A fitted model's guesses for known or invented materials (not first-principles results).

| compound | symmetry | case | functional | remark | result |
|---|---|---|---|---|---|
| Rb3MgZn2F9 | P21/c, no. 14 | - | ML-r2SCAN with spin–orbit coupling | - | r2SCAN-calculated gap including spin-orbit effects 5.64 eV |
| NdSc3B6P2Ir12 | P6/mmm | - | ML-r2SCAN meta-GGA | 4f moments left out | magnetic polarization J 0.024 T |
| CsMg2Cd2As3 | R-3m, no. 166 | - | ML-r2SCAN+rVV10 shifted to the HSE06 gap | - | ideal solar cell efficiency for a 0.5 μm thick absorber with direct absorption only 28.7 % |
| K2CdSnTeSeS2 | Cm, no. 8 | - | ML-r2SCAN meta-GGA | - | r²SCAN energy gap without spin-orbit interaction 1.90 eV |
| CaRhAg | Imma, no. 74 | - | ML-r2SCAN meta-GGA | - | fraction of daylight transmitted by a 10-nm-thick film 27.6 % |
| Au2InTeS4 | C2/c, no. 15 | - | ML-r2SCAN meta-GGA | - | plasma frequency along the direction where it is lowest 0.88 eV |
| Li15H9AuF2O3 | P-1 | - | ML-r2SCAN+rVV10 | - | electron DOS mass m_de 4.4 m_e |
| Mg3Ni9AgC2 | P-3m1, no. 164 | - | ML-r2SCAN meta-GGA | - | ε″ (interband, 1 eV) 41.8 |
| B-ended ZrB2(0001) with a Fe(110) overlayer | - | - | ML-r2SCAN+rVV10 | this method failed a lab check | contact angle θ 16 deg |
| La3Tl | Pm-3m, no. 221 | - | ML-r2SCAN+rVV10 | - | cohesive energy 4.05 eV/atom |
| Sc6Ge7H | Ibam | - | ML-r2SCAN+rVV10 | - | crystallographic density D_x 5.24 g/cm3 |
| MnPGe2S6 | C2/c, no. 15 | - | ML-r2SCAN shifted to the HSE06 gap | - | double refraction for 589 nm light 0.44 |
| PbB4 | P4/mbm | - | ML-r2SCAN meta-GGA | - | Poisson ratio (ν) 0.202 |
| YSc6AlNi2S14 | P63, no. 173 | calculated at 300 K | ML-r2SCAN meta-GGA | - | c-axis phonon thermal conductivity k_ph 2.54 W m⁻¹ K⁻¹ |
| La4Mg3Al | R-3m, no. 166 | - | ML-r2SCAN meta-GGA | - | spectral width of the indefinite-permittivity range 0.000 eV |
| Sc-ended ScB2(0001) with a V(110) overlayer | - | - | ML-r2SCAN+rVV10 | this method failed a lab check | work of adhesion (limited to the metal's work of cohesion) 3.65 J/m2 |
| Mg3TlAlO6 | I4/mmm, no. 139 | - | ML-HSE06 hybrid DFT | - | predicted minimum direct band gap 2.91 eV |
| amorphous B55Si20Ca16Al9 oxide | - | - | ML-r2SCAN with HSE06's shift | a learned potential made the glass; this method failed a lab check | refractive index at a wavelength of 633 nm 1.543 |
| ZnSnSi2O6 | C2/c | - | ML-HSEsol | - | atomic volume 13.0 Å^3/atom |
| TaNb2Mn2Ni4 | C2/m, no. 12 | - | ML-r2SCAN meta-GGA | - | shear-wave speed c_s 2.73 km/s |
| La4Ti3In | R-3m, no. 166 | - | ML-r2SCAN meta-GGA | - | ε″ (interband, 1.5 eV) 32.2 |
| HfCoIn5 | P4/mmm, no. 123 | - | ML-r2SCAN meta-GGA | - | ε″ (interband, 3 eV) 20.4 |
| Si3Ir2Ga3 | P-62m, no. 189 | - | ML-r2SCAN meta-GGA | - | v_m 2.94 km/s |
| Ca3In2O5Cl2 | I4/mmm, no. 139 | - | ML-r2SCAN meta-GGA | - | m_h (∥ ab) 0.59 m_e |